ML-hybrid DFT (HSE06) gives Ce2Gd3Np5I12Cl18 in Cmmm an estimated least direct gap of 2.8 eV.
ML-r2SCAN+U predicts that Sn6ThO8 in Fm-3m has an estimated least direct gap of 1.8 eV.
ML-hybrid DFT (HSE06) predicts that CaCd2Sb2 in P-3m1 has an estimated least direct gap of 0.8 eV.
ML-hybrid DFT (HSE06) gives GeMnH2Cl8 in C2/m an estimated least direct gap of 3.1 eV.
ML-r2SCAN+U gives AlNiMoO6 in P4_2nm an estimated least direct gap of 0.5 eV.
ML-hybrid DFT (HSE06) gives YWO4 in I4_1/a an estimated least direct gap of 1.8 eV.
ML-DFT (r2SCAN) gives Na2CaThF8 in I-4m2 an estimated least direct gap of 7.7 eV.
ML-hybrid DFT (HSE06) gives CuNiO2 in Cmc2_1 an estimated least direct gap of 2.8 eV.
ML-hybrid DFT (HSE06) predicts that CsBiO2 in C2/m has an estimated least direct gap of 3.6 eV.
ML-r2SCAN+rVV10 predicts that NaSrPaAgSb3 in Pnma has an estimated least direct gap of 0.5 eV.
ML-hybrid DFT (HSE06) gives Ag2HgSiTeSe3 in P1 an estimated least direct gap of 1.2 eV.
ML-GW (G0W0@r2SCAN) predicts that Sr3ZrO5 in Pnma has an estimated least direct gap of 5.6 eV.
ML-r2SCAN+rVV10 predicts that LiTlZrCl6 in P-1 has an estimated least direct gap of 3.3 eV.
ML-r2SCAN+U predicts that TiV3O9 in Ima2 has an estimated least direct gap of 0.9 eV.
ML-hybrid DFT (HSE06) predicts that C12H44Cl12Sb2N6O4 in P-1 has an estimated least direct gap of 4.8 eV.
ML-hybrid DFT (HSE06) gives RbAuSnS3 in C2/m an estimated least direct gap of 2.5 eV.
ML-r2SCAN+U gives Ba2NpVO6 in P2_1/c an estimated least direct gap of 0.8 eV.
ML-hybrid DFT (HSE06) predicts that BaP2O6 in C222 has an estimated least direct gap of 7.4 eV.
ML-r2SCAN+rVV10 gives Nb3Ga5Mo3SeO26 in P-1 an estimated least direct gap of 2.8 eV.
ML-r2SCAN+rVV10 gives Ga(NO3)2F in P-1 an estimated least direct gap of 4.0 eV.
ML-GW (G0W0@HSE06) gives Rb2CdSiTeSe3 in Cm an estimated least direct gap of 3.5 eV.
ML-DFT (r2SCAN) gives Li2NbOF5 in Cm an estimated least direct gap of 5.0 eV.
ML-r2SCAN+rVV10 gives GaGeSbO5 in P1 an estimated least direct gap of 3.4 eV.
ML-DFT (r2SCAN) predicts that HfMoO4 in Pbcm has an estimated least direct gap of 0.5 eV.